Surrogate-model predictions for materials that may not exist

[ML-r2SCAN+rVV10] silver(111)–MoSi₂N₄ monolayer interface: W_ad (unrelaxed) = 0.45 J m-2
[ML-r2SCAN with HSE06 band edges] gallium nitride (10-10)–thallium interface (remark: this method failed a lab check): n-type Schottky barrier = 1.13 eV
[ML-r2SCAN] largely disordered TcY on top of a-HfO₂ (remark: a learned potential made the glass): W_sep (unrelaxed) = 4.09 J m-2
[ML-r2SCAN+rVV10] bilayer of NbCoTe₄ (remark: this method failed a lab check): work of separation W_sep = 0.365 J m-2
[ML-GW (G0W0 from r2SCAN)] Rb₃AuSi₄ (space group Pmmn, no. 59): predicted band gap E_g = 1.75 eV
[ML-r2SCAN] Li₂HfUPt₃₁S₃₅ (space group P1, no. 1): G-modulus = 37.6 GPa
[ML-r2SCAN with HSE06's shift] amorphous Sb₃₃Se₉S₅₈ (at.%) (remark: a learned potential made the glass; this method failed a lab check): predicted Tauc gap energy E_T = 1.65 eV
[ML-r2SCAN] amorphous Ta₄₅Al₃₃P₂₂ (at.%) (remark: a learned potential made the glass): ρ = 9.84 g/cm³
[an ML model of a dielectric-dependent hybrid+SOC] interface of β-Al₁.₅In₀.₂₅Ga₀.₂₅O₃ with β-Al₀.₂₅In₀.₂₅Ga₁.₅O₃ grown on β-Ga₂O₃(010) (remark: this method failed a lab check): valence band offset E_v(β-Al₁.₅In₀.₂₅Ga₀.₂₅O₃) − E_v(β-Al₀.₂₅In₀.₂₅Ga₁.₅O₃) = -0.20 eV
[ML-r2SCAN] LaInSb₂ (space group I-42d, no. 122): compression modulus = 48.5 GPa
[ML-BEEF-vdW, on RPBE's structures] (0001) Nb₃In₃Ru₃C₂ surface (space group P-6m2, no. 187): CO adsorption energy (BEEF-vdW) = -0.52 eV
[ML-r2SCAN+rVV10] film of cubic Co₂MnSi(110) on hcp lutetium(10-10) (remark: this method failed a lab check): W_sep = 3.38 J m-2
[ML-r2SCAN+rVV10] C₈H₁₂N₂O₆ (space group P2₁, no. 4): E_form = -0.52 eV atom⁻¹
[ML-r2SCAN, quasi-harmonic to first order] TiPt5Ge (space group P4/mmm): mean linear thermal expansion coefficient at room temperature from r2SCAN = 8.9 ×10⁻⁶ K⁻¹
[ML-r2SCAN with HSE06 band edges] O-terminated diamond(001)–AuZn interface (remark: this method failed a lab check): n-type Schottky barrier = 3.36 eV
[ML-r2SCAN+U, with HSE06's ε∞] SrLa₂Fe₂O₇ (space group C2/m, no. 12): static dielectric constant = 33.9
[ML-r2SCAN+rVV10] amorphous Ge8Sb5Sn87 (remark: a learned potential made the glass): ρ = 6.01 g/cm³
[ML-r2SCAN] Sc₂YTi₄ (space group Fd-3m, no. 227): compression modulus = 70 GPa
[ML-r2SCAN] Te solute in Rh at 550 K: free energy of solute segregation to grain boundaries = -0.93 eV
[ML-HSE06] La₃PtSe₂ (space group Immm, no. 71): predicted band gap E_g = 0.00 eV
[ML-r2SCAN] VNi (space group P4/mmm), (101) surface: surface energy σ = 2.53 J m-2
[ML-r2SCAN] crystalline NbW on top of a-HfO₂ (remark: a learned potential made the glass): W_sep (unrelaxed) = 3.01 J m-2
[ML-r2SCAN] GdCo₂B₂C (space group I4/mmm, no. 139): compression modulus = 187 GPa
[ML-HSE06] GaBr₃ (space group C2/m, no. 12): electronic contribution to the dielectric constant = 3.37
[ML-r2SCAN] a-SiO₂/(Sc,C)O_x/a-HfO₂ (Sc:C = 75:25 in the interlayer) (remark: a learned potential made the glass; this method failed a lab check; the HfO2 is largely crystalline): Vth change = -0.178 V
[an ML model of the study of a defect (r2SCAN, against HSE06's band edges)] MgBe₃Se₄ (space group P-4m2, no. 115), Sr_Se defect (remark: further charges may be stable): E_form (mid-gap Fermi level, growth conditions favoring the defect) = 3.79 eV
[ML-HSE06+SOC] interface of InₓGa₁₋ₓAs (x = 0.9375) with AlₓGa₁₋ₓSb (x = 0.5) grown on GaSb(001) (remark: this method failed a lab check): conduction band offset E_c(Al₀.₅Ga₀.₅Sb) − E_c(In₀.₉₃₇₅Ga₀.₀₆₂₅As) = 1.32 eV
[ML-r2SCAN] (012) TlZnSb₅O₁₀ surface (space group P2₁/c, no. 14): E_vac − E_VBM = 5.70 eV
[ML-r2SCAN] ScIr₃Pd₃Au (space group Cmcm, no. 63): free-carrier plasma frequency = 4.18 eV
[ML-HSE06] Sr4ZrTi2SnO12 (space group R-3m): predicted band gap E_g = 4.35 eV
[ML-DD-RSH-CAM] SrGaTaO5 (space group C2/c), Li on Sr's site (remark: further charges may be stable): acceptor ionization energy (1-/0) = 2.11 eV
[ML-r2SCAN+rVV10] C₁₀H₉ClF₄Te (space group P-1, no. 2): compression modulus = 11.0 GPa